Machine-learning estimates, not calculations

crystal & functional & remark & work of separation [J/m²] \\
\hline
P-3m1 TiTe2(0001) on P3121 GeO2(10-10) & ML-estimated r2SCAN+rVV10 & this method failed a lab check: work of separation & 0.36 \\
Zr$_5$Ge$_3$(10$\bar{1}$0)/Ag$_2$O(110) interface & ML-estimated r2SCAN+rVV10 & this method failed a lab check: work of separation & 5.91 \\
P42/mnm MoO2(100) on P3121 GeO2(10-10) & ML-estimated r2SCAN+rVV10 & this method failed a lab check: work of separation & 2.84 \\
NbP(001)/CdCl$_2$(0001) interface & ML-estimated r2SCAN+rVV10 & this method failed a lab check: work of separation & 1.65 \\